Estimated by a model fitted to DFT

formula & functional & remark & work of separation [J/m²] \\
\hline
Re (101̄1) [P6₃/mmc] deposited on CuCl (110) [F4̄3m] & ML-predicted r2SCAN+rVV10 & this method failed a lab check: work of separation & 1.91 \\
YVO₄ (100) [I4₁/amd] deposited on CaPtO₃ (010) [Cmcm] & ML-predicted r2SCAN+rVV10 & - & 1.12 \\
TmAu (111) [Pm3̄m] deposited on MgBr₂ (0001) [P3̄m1] & ML-predicted r2SCAN+rVV10 & this method failed a lab check: work of separation & 0.61 \\
WO₃ (001) (monoclinic tungsten trioxide type)–Cu (001) interface & ML-predicted r2SCAN+rVV10 & this method failed a lab check: a work of adhesion's change between two substrates & 0.88 \\
P42/mnm CrO2(100) on P-3m1 SrMg2N2(10-11) & ML-predicted r2SCAN+rVV10 & this method failed a lab check: work of separation & 1.72 \\
P-6m2 WC(10-11) on P42/mnm Ti2N(210) & ML-predicted r2SCAN+rVV10 & - & 4.57 \\
V₃S (110) [I4̄2m] deposited on Na₃OCl (100) [Pm3̄m] & ML-predicted r2SCAN+rVV10 & this method failed a lab check: work of separation & 1.79 \\
LaCu₂ (0001) [P6/mmm] deposited on CuAl₂ (110) [I4/mcm] & ML-predicted r2SCAN+rVV10 & - & 2.72 \\
PtSe₂ (0001) [P3̄m1] deposited on Ta₅B₆ (010) [Cmmm] & ML-predicted r2SCAN+rVV10 & - & 1.2 \\
NbC (100) [Fm3̄m] deposited on Ag₂MoO₄ (110) [Fd3̄m] & ML-predicted r2SCAN+rVV10 & this method failed a lab check: work of separation & 1.47 \\
RbF (100) [Fm3̄m] deposited on Li₂O (111) [Fm3̄m] & ML-predicted r2SCAN+rVV10 & - & 0.33 \\
V₈N (100) [P4₂/mnm] deposited on YGe₃ (010) [Cmcm] & ML-predicted r2SCAN+rVV10 & - & 4.31 \\
MgO (100) [Fm3̄m] deposited on CaSe (100) [Fm3̄m] & ML-predicted r2SCAN+rVV10 & - & 0.4 \\
InBO₃ (101̄1) [R3̄c] deposited on Si₂N₂O (110) [Cmc2₁] & ML-predicted r2SCAN+rVV10 & - & 1.99 \\
Pm-3m LaMg(100) on P63/mmc TaS2(0001) & ML-predicted r2SCAN+rVV10 & - & 2.62 \\
HfN (110) (rock salt type)–Ca (001) interface & ML-predicted r2SCAN+rVV10 & this method has passed no lab check, and failed one on pairs that react & 2.49 \\
I4/mmm In(101) on C2/m MgV2O6(001) & ML-predicted r2SCAN+rVV10 & this method failed a lab check: work of separation & 0.39 \\
V (110) [Im3̄m] deposited on Ti₃Al (0001) [P6₃/mmc] & ML-predicted r2SCAN+rVV10 & - & 4.73 \\
I41/a SrMoO4(101) on Pnma TcP3(100) & ML-predicted r2SCAN+rVV10 & - & 0.46 \\
VP (101̄0) [P6₃/mmc] deposited on ZnRh₂O₄ (100) [Fd3̄m] & ML-predicted r2SCAN+rVV10 & this method failed a lab check: work of separation & 2.66 \\
PdGa (100) [P2₁3] deposited on TiN (100) [Fm3̄m] & ML-predicted r2SCAN+rVV10 & - & 1.43 \\
Pt(111) on OsO2(101) (rutile structure) & ML-predicted r2SCAN+rVV10 & this method has passed no lab check, and failed one on pairs that react & 2.15 \\
Sc₅Si₃ (0001) [P6₃/mcm] deposited on Zr₅Si₃ (0001) [P6₃/mcm] & ML-predicted r2SCAN+rVV10 & - & 3.75 \\
TiN (100) [Fm3̄m] deposited on Mn₂Au (001) [I4/mmm] & ML-predicted r2SCAN+rVV10 & - & 2.16 \\
IrGe (011) [Pnma] deposited on CdSe (110) [F4̄3m] & ML-predicted r2SCAN+rVV10 & this method failed a lab check: work of separation & 1.06 \\
TmMg (110) [Pm3̄m] deposited on Dy (101̄0) [P6₃/mmc] & ML-predicted r2SCAN+rVV10 & - & 1.95 \\
FePt (100) [P4/mmm] deposited on Ga₂O₃ (100) [C2/m] & ML-predicted r2SCAN+rVV10 & this method failed a lab check: work of separation & 1.08 \\
Pn-3m Ag2O(110) on Pnnm RuSb2(010) & ML-predicted r2SCAN+rVV10 & - & 1.45 \\
CuGaSe₂ (110) [I4̄2d] deposited on K₂SiF₆ (110) [Fm3̄m] & ML-predicted r2SCAN+rVV10 & - & 0.26 \\
In (101) [I4/mmm] deposited on CsCuO (010) [Cmcm] & ML-predicted r2SCAN+rVV10 & this method failed a lab check: work of separation & 0.35 \\
NbB (111) (CrB type)–Cd (0001) interface & ML-predicted r2SCAN+rVV10 & this method has passed no lab check, and failed one on pairs that react & 2.1 \\
Ir (111) [Fm3̄m] deposited on ZnV₂O₆ (001) [C2/m] & ML-predicted r2SCAN+rVV10 & this method failed a lab check: work of separation & 1.3 \\